{"compound": "a-Al₀.₄₄Ti₀.₃₇Hf₀.₁₉Ox", "method": "ML-r²SCAN", "remark": "a learned potential made the glass", "static dielectric constant": 16.9}
{"compound": "a-Sn₀.₃₆Al₀.₃₄Ga₀.₃Ox", "method": "ML-r²SCAN", "remark": "a learned potential made the glass", "static dielectric constant": 11.9}
{"compound": "a-Nb₀.₆₉Ga₀.₁₉Zn₀.₁₂Ox", "method": "ML-r²SCAN", "remark": "a learned potential made the glass", "static dielectric constant": 19.1}
{"compound": "a-Si₀.₅₁Na₀.₃₁Zr₀.₁₂Ti₀.₀₆Ox", "method": "ML-r²SCAN", "remark": "a learned potential made the glass", "static dielectric constant": 7.20}
{"compound": "amorphous Si64Y36 oxynitride with 49% N", "method": "ML-r²SCAN", "remark": "a learned potential made the glass", "static dielectric constant": 12.0}
{"compound": "a-Se₀.₇₃As₀.₂In₀.₀₇", "method": "ML-r²SCAN", "remark": "a learned potential made the glass", "static dielectric constant": 12.1}
{"compound": "a-Ta₀.₈₂Pb₀.₁₂Ga₀.₀₆Ox", "method": "ML-r²SCAN", "remark": "a learned potential made the glass", "static dielectric constant": 18.7}
{"compound": "a-Ba₀.₈₄Ga₀.₁₆Ox", "method": "ML-r²SCAN", "remark": "a learned potential made the glass", "static dielectric constant": 17.3}
{"compound": "amorphous Zn51Sn26In23 oxide", "method": "ML-r²SCAN", "remark": "a learned potential made the glass", "static dielectric constant": 14.8}
{"compound": "amorphous indium gallium aluminum oxide (Ga/(In+Ga+Al) = 0.12, Al/(In+Ga+Al) = 0.08)", "method": "ML-r²SCAN", "remark": "a learned potential made the glass", "static dielectric constant": 15.2}
{"compound": "a-Sn₀.₄Zn₀.₃₆Al₀.₁₇Ga₀.₀₇Ox", "method": "ML-r²SCAN", "remark": "a learned potential made the glass", "static dielectric constant": 13.3}
{"compound": "a-Ba₀.₆₂Hf₀.₃₈Ox", "method": "ML-r²SCAN", "remark": "a learned potential made the glass", "static dielectric constant": 15.6}
{"compound": "a-Si₀.₅₈W₀.₃₂P₀.₁Ox", "method": "ML-r²SCAN", "remark": "a learned potential made the glass", "static dielectric constant": 5.61}
{"compound": "a-Al₀.₇₁Ti₀.₂₂Hf₀.₀₇Ox", "method": "ML-r²SCAN", "remark": "a learned potential made the glass", "static dielectric constant": 12.8}
{"compound": "amorphous strontium zirconium oxynitride (Sr₀.₅₈Zr₀.₄₂O₀.₉₆₄N₀.₃₀₄)", "method": "ML-r²SCAN", "remark": "a learned potential made the glass", "static dielectric constant": 16.8}
{"compound": "a-Pb₀.₄₆Al₀.₃₈Ti₀.₀₉Bi₀.₀₇Ox", "method": "ML-r²SCAN", "remark": "a learned potential made the glass", "static dielectric constant": 16.3}
{"compound": "a-Hf₀.₈₇Y₀.₁₃Ox", "method": "ML-r²SCAN", "remark": "a learned potential made the glass", "static dielectric constant": 19.2}
{"compound": "a-Se₀.₅₁Ta₀.₂S₀.₂As₀.₀₉", "method": "ML-r²SCAN", "remark": "a learned potential made the glass", "static dielectric constant": 13.3}
{"compound": "a-Si₀.₇₄Na₀.₁₈Nb₀.₀₈Ox", "method": "ML-r²SCAN", "remark": "a learned potential made the glass", "static dielectric constant": 5.31}
{"compound": "amorphous Ta82Ba7Hf6Zn5 oxide", "method": "ML-r²SCAN", "remark": "a learned potential made the glass", "static dielectric constant": 18.6}
{"compound": "amorphous silicon-carbon (69 at.% Si and 31 at.% C, 2.481 g/cm3)", "method": "ML-r²SCAN", "remark": "a learned potential made the glass", "static dielectric constant": 16.9}
{"compound": "amorphous niobium zirconium oxynitride (Nb₀.₅₅Zr₀.₄₅O₀.₉₁N₀.₉₁)", "method": "ML-r²SCAN", "remark": "a learned potential made the glass", "static dielectric constant": 30.9}
{"compound": "a-Bi₀.₄₆Al₀.₄₁Ti₀.₁₃Ox", "method": "ML-r²SCAN", "remark": "a learned potential made the glass", "static dielectric constant": 18.8}
{"compound": "amorphous Al86Sr14 oxide", "method": "ML-r²SCAN", "remark": "a learned potential made the glass", "static dielectric constant": 9.0}
{"compound": "amorphous Ni59Te41 oxide", "method": "ML-r²SCAN", "remark": "a learned potential made the glass", "static dielectric constant": 15.2}
{"compound": "amorphous In30Si29Al21Ag20 oxide", "method": "ML-r²SCAN", "remark": "a learned potential made the glass", "static dielectric constant": 10.2}
{"compound": "amorphous Nb73Si14Ge13 oxide", "method": "ML-r²SCAN", "remark": "a learned potential made the glass", "static dielectric constant": 15.9}
{"compound": "amorphous Si64Cu30Sr6 oxynitride with 50% N", "method": "ML-r²SCAN", "remark": "a learned potential made the glass", "static dielectric constant": 8.8}
{"compound": "amorphous Ge19Sb19Te42Se20", "method": "ML-r²SCAN", "remark": "a learned potential made the glass", "static dielectric constant": 27.9}
{"compound": "a-Nb₀.₄Al₀.₃₅Hf₀.₂₅Ox", "method": "ML-r²SCAN", "remark": "a learned potential made the glass", "static dielectric constant": 16.2}
{"compound": "a-Te₀.₅₇Sb₀.₁₈Se₀.₁₃Ge₀.₁₂", "method": "ML-r²SCAN", "remark": "a learned potential made the glass", "static dielectric constant": 32.3}
{"compound": "a-Al₀.₄₉K₀.₄₁Si₀.₁Ox", "method": "ML-r²SCAN", "remark": "a learned potential made the glass", "static dielectric constant": 7.21}